Estimated by a model fitted to DFT

- Cu3Au(111) on MgGa2O4(001) (spinel structure): surrogate r2SCAN+rVV10 (remark: this method failed a lab check: a work of adhesion's change between two substrates) work of separation 0.82 J/m²
- Fm-3m PbSe(111) on P-3m1 ZrSe2(0001): surrogate r2SCAN+rVV10 work of separation 0.29 J/m²
- CoPt(101) [P4/mmm] on tin(100) [I41/amd]: surrogate r2SCAN+rVV10 work of separation 2.58 J/m²
- P-3m1 Sb2Te(0001) on Cmcm YGe(111): surrogate r2SCAN+rVV10 work of separation 0.83 J/m²
- lanthanum(001) coating on strontium oxide (110) (rock salt type): surrogate r2SCAN+rVV10 (remark: this method failed a lab check: a work of adhesion's change between two substrates) work of separation 1.51 J/m²
- P4/nmm ZrSiSe(001) on Fm-3m ZrB12(100): surrogate r2SCAN+rVV10 work of separation 1.02 J/m²
- Nb2Se3(10-1) [P21/m] on LaMg2(110) [Fd-3m]: surrogate r2SCAN+rVV10 work of separation 1.67 J/m²
- niobium gallium carbide (10-10) [P63/mmc] on molybdenum(110) [Im-3m]: surrogate r2SCAN+rVV10 work of separation 2.88 J/m²
- copper(100) [Fm-3m] on lanthanum borate (101) [Pnma]: surrogate r2SCAN+rVV10 (remark: this method failed a lab check: work of separation) work of separation 0.89 J/m²
- NiMnSb(111) [F-43m] on Nb3Te(111) [Pm-3n]: surrogate r2SCAN+rVV10 work of separation 3.6 J/m²
- PtSn2(110) [Fm-3m] on BaCu2Se2(001) [Pnma]: surrogate r2SCAN+rVV10 (remark: this method failed a lab check: work of separation) work of separation 1.26 J/m²
- Rh(001) on MoB(112) (α-MoB structure): surrogate r2SCAN+rVV10 (remark: this method has passed no lab check, and failed one on pairs that react) work of separation 4.94 J/m²
- titanium carbide (100) [Fm-3m] on tantalum tetratelluride (100) [P4/mcc]: surrogate r2SCAN+rVV10 work of separation 0.54 J/m²
- dysprosium(0001) [P63/mmc] on LaZn5(10-10) [P6/mmm]: surrogate r2SCAN+rVV10 work of separation 2.57 J/m²
- zirconia(100) [Pca21] on RuGe(110) [P213]: surrogate r2SCAN+rVV10 work of separation 0.93 J/m²
- R-3m KPrTe2(10-14) on Pnma SrCaGe(100): surrogate r2SCAN+rVV10 work of separation 0.69 J/m²
- P6/mmm HfB2(11-20) on Fm-3m La(111): surrogate r2SCAN+rVV10 work of separation 3.39 J/m²
- magnesium silicon arsenide (101) [I-42d] on indium arsenide (100) [F-43m]: surrogate r2SCAN+rVV10 work of separation 1.18 J/m²
- P42/mnm RuO2(110) on Im-3m Mo(100): surrogate r2SCAN+rVV10 work of separation 5.05 J/m²
- trinickel diselenide (10-11) [R32] on niobium iron antimonide (100) [F-43m]: surrogate r2SCAN+rVV10 (remark: this method failed a lab check: work of separation) work of separation 2.14 J/m²
- LaRh(111) [Cmcm] on tantalum arsenide (101) [I41md]: surrogate r2SCAN+rVV10 work of separation 2.7 J/m²
- P63/m Nb3S4(10-10) on Fm-3m CoSi2(110): surrogate r2SCAN+rVV10 work of separation 2.14 J/m²
- titanium aluminum carbide 312 (0001) [P63/mmc] on CdZnTe2(100) [P-4m2] [zincblende (110)]: surrogate r2SCAN+rVV10 (remark: this method failed a lab check: work of separation) work of separation 2.3 J/m²
- Mn2Au(001) [I4/mmm] on SiGe(110) [F-43m]: surrogate r2SCAN+rVV10 (remark: this method failed a lab check: work of separation) work of separation 2.89 J/m²
- P4/mmm TiAl(001) on Fm-3m YP(100): surrogate r2SCAN+rVV10 work of separation 3.32 J/m²
- Ta3Al2C(110) [P4132] on molybdenum dioxide (001) [P42/mnm]: surrogate r2SCAN+rVV10 work of separation 3.21 J/m²
- YMg(110) [Pm-3m] on yttrium scandate (100) [Pnma]: surrogate r2SCAN+rVV10 (remark: this method failed a lab check: work of separation) work of separation 1.98 J/m²
- tantalum diboride (10-11) [P6/mmm] on copper germanide (001) [Pmmn]: surrogate r2SCAN+rVV10 work of separation 2.44 J/m²
- sodium(100) [Im-3m] on tantalum digermanide (0001) [P6222]: surrogate r2SCAN+rVV10 work of separation 1.12 J/m²
- thallium monoselenide (211) [I4/mcm] on Na2HgO2(001) [I4/mmm]: surrogate r2SCAN+rVV10 work of separation 0.34 J/m²
- P6/mmm NbAu2(11-20) on Fd-3m HfMo2(100): surrogate r2SCAN+rVV10 work of separation 4.54 J/m²
- molybdenum dioxide (10-1) [P21/c] on cobalt(10-11) [P63/mmc]: surrogate r2SCAN+rVV10 work of separation 2.34 J/m²